Estimates only: a machine-learned model predicted what each named method would give, and no value below is a calculation or measurement. Some random noise has been added.

Evaluating the interface segregation energy (referenced to the dopant inside the semiconductor, negative if the best interface site attracts it) for As on the Si sublattice at the junction of TiAl3 (D022) and Si(111) (remark: an idealized interface) with ML-estimated r2SCAN gives -1.43 eV.
This section concerns Mn at an interstitial site at the Si(111) face beneath a layer of TiAl3 (remark: an idealized interface), whose segregation energy in ML-estimated r2SCAN is -3.00 eV.
With exchange and correlation described by ML-estimated r2SCAN, the dopant segregation energy (best interface site relative to the semiconductor interior, negative if the interface is preferred) for one As atom in place of a host Si atom at the Si(110) face beneath a layer of NbGe2 (remark: an idealized interface) is -0.8 eV.
For C on a host lattice site at the boundary between Si(001) and a film of amorphous TaYO4 (remark: an idealized interface; a learned potential made the glass), we find the ML-estimated r2SCAN dopant segregation energy (positive if the dopant prefers the semiconductor interior to every interface site) to be -1.1 eV.
In the case of the product of the Mn_i defect falling into a monovacancy in germanium (remark: all defects neutral), the defect-defect binding energy from ML-estimated HSE06 is 3.05 eV.
In the ML-estimated r2SCAN+rVV10 description of Cu(111) deposited over B at 13.8 atoms per nm² on CaO(001) (rock salt structure) (remark: this method failed a lab check: a work of adhesion's change between two substrates), the relaxed film-substrate work of separation is 1.3 J/m².
We report the ML-estimated r2SCAN+rVV10 impurity-modified work of separation for TaN-ended Ta2N(11-21) (ε-Fe2N structure) covered first with F at a dose of 8.8e14 cm^-2 and then with TiN(001) (remark: this method has passed no lab check, and failed one on pairs that react) as 1.1 J/m².
We consider Au(001) deposited over 9.2 P atoms per square nanometre on Fe2P-type Pd2Si(0001) (remark: not checked against measurements), for which the ML-estimated r2SCAN impurity-modified work of separation is about 1.1 J/m².
Checked the ML-estimated r2SCAN+rVV10 work of adhesion (energy per area to part the interface into relaxed surfaces, leaving the impurity where the energy is lower) for the In(101)/zircon-type HfSiO4(101) stack with S at a dose of 2.9e14 cm^-2 between the layers (remark: this method failed a lab check: a work of adhesion's change between two substrates) and got 1.3 J/m2.
Evaluating the work of adhesion (energy per area to part the interface into relaxed surfaces, leaving the impurity where the energy is lower) for HfO2(001) (baddeleyite structure) coated with Ru(0001), with N impurities at 2.5e14 cm⁻² at the boundary (remark: not checked against measurements) with ML-estimated r2SCAN gives 1.2 J/m2.
ML-estimated HSE06 puts the binding energy (energy released when two neutral defects form a neutral pair) for a complex of interstitial H and substitutional As on the O site at nearest-neighbour separation in litharge-type SnO at 1.05 eV.
Estimated neutral-pair binding energy for a defect pair in SiGe (F-43m) with an extra Sc atom between lattice sites next to the Se_Ge substitutional defect (ML-estimated HSE06): 0.8 eV.
ML-estimated r2SCAN solute segregation energy (energy with the dopant at its preferred interface site less that with it in the semiconductor) for the B_i defect at an interface site in the Pt3Si/Ge(001) stack (remark: an idealized interface): -3.7 eV.
ML-estimated HSE06 complex binding energy (sum of the two neutral formation energies minus that of the neutral pair) for the Cl-on-N substitution adjacent to one Au atom in place of a host B atom in BN (F-43m): 3.47 eV.
For zircon-type ZrSiO4(101) covered first with S at 8.8 atoms per nm² and then with Bi(0001) (remark: not checked against measurements), the ML-estimated r2SCAN relaxed separation work (lower of the values for leaving the impurity on the film or on the substrate) is 0.48 J/m².
